## Ca5V3O13 in P6_3/m, #176
ML-DFT-r2SCAN results
conduction-band effective mass: 15.2 m_0

## In3SnBr5 in P2_12_12_1, #19
ML-r2SCAN+rVV10 results
conduction-band effective mass: 0.88 m_0

## Rb3YTa2O8 in P-3m1, #164
ML-DFT-r2SCAN results
conduction-band effective mass: 0.54 m_0

## Y3AuO6 in Cmc2_1, #36
ML-DFT-r2SCAN results
conduction-band effective mass: 2.45 m_0

## La2In2TeS5 in Pnma, #62
ML-DFT-r2SCAN results
conduction-band effective mass: 0.43 m_0

## Cd3Fe9O16 in Cc, #9
ML-r2SCAN+U results
conduction-band effective mass: 4.0 m_0

## SrMn2Al2Zn2S8 in P-4m2, #115
ML-DFT-r2SCAN results
conduction-band effective mass: 0.64 m_0

## H21C33N3Cl2 in P6_3mc, #186
ML-r2SCAN+rVV10 results
conduction-band effective mass: 3.1 m_0

## C17H20F2N4O3Se in P1
ML-r2SCAN+rVV10 results
conduction-band effective mass: 7.5 m_0

## ReAsO2F8 in P2_1/c, #14
ML-r2SCAN+rVV10 results
conduction-band effective mass: 41 m_0

## SnH3KN2O in Pbca
ML-r2SCAN+rVV10 results
conduction-band effective mass: 0.42 m_0

## Zn2MgSnTe4 in I-42m, #121
ML-r2SCAN+rVV10 results
conduction-band effective mass: 0.42 m_0

## C17H20F2N4O3S in P1, #1
ML-r2SCAN+rVV10 results
conduction-band effective mass: 8.4 m_0

## Cs4Te3SF20 in Imm2, #44
ML-DFT-r2SCAN results
conduction-band effective mass: 3.5 m_0

## Tl2Fe2OTe3 in P-4m2, #115
ML-DFT-r2SCAN results
conduction-band effective mass: 1.88 m_0

## C5H12SnN2O9 in P-1, #2
ML-r2SCAN+U+rVV10 results
conduction-band effective mass: 7.9 m_0

## Bi3Se4Cl in C2/m, #12
ML-r2SCAN+rVV10 results
conduction-band effective mass: 0.240 m_0

## CrSn2F11 in Iba2, #45
ML-r2SCAN+U+rVV10 results
conduction-band effective mass: 2.08 m_0

## In2ScMnO6 in R3
ML-r2SCAN+U results
conduction-band effective mass: 3.2 m_0

## Yb6Y3Zr3Ag9S8O16 in R3m
ML-DFT-r2SCAN results
conduction-band effective mass: 27.4 m_0

## Mg3CoCl8 in R-3m, #166
ML-r2SCAN+U+rVV10 results
conduction-band effective mass: 28 m_0

## Mg2Co3VS8 in I-43m, #217
ML-DFT-r2SCAN results
conduction-band effective mass: 1.54 m_0

## Al6GaTe2As3S3 in I2_12_12_1, #24
ML-r2SCAN+rVV10 results
conduction-band effective mass: 0.39 m_0

## Ho2CrO5 in Pbcm
ML-r2SCAN+U results
conduction-band effective mass: 7.4 m_0